Source of all values: a machine-learned model estimating the named method's output, not calculations or measurements. Some random noise has been added.

We consider a vacancy with two Al and one Sn on neighbouring lattice sites in Si (remark: all defects neutral), for which the ML-DFT-HSE06 total vacancy-dopant binding energy is about 3.6 eV.
Our ML-DFT-HSE06 estimate of the binding energy (positive if they attract) (between neutral defects) for Bi on Si's site next to Sb on Si's site in diamond cubic Si (Fd-3m) is 0.17 eV.
When a complex of one vacancy and four Al on adjoining lattice sites in elemental silicon (Si) with an extra tantalum atom between lattice sites attached (remark: all defects neutral) is treated with ML-DFT-HSE06, the binding energy of the added interstitial is about 1.63 eV.
If ML-DFT-HSE06 is used for diamond-cubic germanium (Fd-3m) containing the Mn_i defect attached to a dopant-vacancy complex of composition Ga4V, the resulting incremental binding energy (separate cluster and interstitial minus the combined complex, all neutral) is 2.22 eV.
For the vacancy-centred S2V cluster in α-Ge after capturing sodium at an interstitial site, we find the ML-DFT-HSE06 interstitial detachment energy (cost of moving the added interstitial far from the cluster, all species neutral) to be 2.37 eV.
Property: complex binding energy for neutral defects (> 0 is attractive); system: the complex formed by Ge-site Sn and Fe in an interstitial position in zinc blende SiGe (an ordered alloy); ML-DFT-HSE06 value: about 0.1 eV.
The ML-DFT-HSE06 number for the pair binding energy (positive means attraction) for neutral defects of substitutional O on the Si site paired with interstitial Au in zinc-blende Si$_{0.5}$Ge$_{0.5}$ (#216, an ordered alloy) is 2.55 eV.
If you need the binding energy E_b (energy cost of separating the pair) for neutral pair from neutral constituents for the complex formed by F in an interstitial position and Nb incorporated on the Ge sublattice in zincblende Si0.5Ge0.5 (ordered alloy), ML-DFT-HSE06 gives 2.2 eV.
ML-DFT-HSE06 Eb for neutral pair from neutral constituents (energy cost of separating the pair) for Ru on Si's site next to interstitial Cl in diamond cubic Si (Fd-3m): 0.30 eV.
The short answer is that the ML-DFT-HSE06 complex binding energy (energy released on pairing) for neutral defects for the molybdenum-bismuth pair (MoGe–BiGe) in diamond-cubic germanium is 1.0 eV.
Applied to interstitial zirconium complexed with phosphorus at a substitutional site (Zrᵢ–P_Ge) in diamond-cubic Ge, ML-DFT-HSE06 gives the pairing energy (neutral defects, positive = bound) as 1.0 eV.
Entry for interstitial Mn next to interstitial Mn in diamond cubic Si (Fd-3m): ML-DFT-HSE06 pair binding energy (neutral defects, positive means attraction) = about 1.4 eV.
System: substitutional Ni adjacent to substitutional Mo in Si (silicon); functional: ML-DFT-HSE06; binding energy (positive if they attract) (between neutral defects): about 0.9 eV.
For a cobalt–tin defect pair (CoSi–SnSi) in Si (silicon), ML-DFT-HSE06 gives the Eb for neutral pair from neutral constituents (> 0 is attractive) as 0.60 eV.
Property: association energy (> 0 is attractive) for neutral defects; system: the Ti_Ge-In_Ge complex in germanium; ML-DFT-HSE06 value: -0.1 eV.
